Q: What does ML-r2SCAN give for SiO₂/HfO₂ (amorphous, oxide dipole layer with La/Nd = 50/50) (remark: a learned potential made the glass; this method failed a lab check; the HfO2 is largely crystalline)?
A: The threshold shift is -0.621 V.

Q: What does ML-r2SCAN give for amorphous SiO2/HfO2 with an oxide layer of 50% La and 50% W (remark: a learned potential made the glass; this method failed a lab check; the HfO2 is largely crystalline)?
A: The threshold shift is -0.418 V.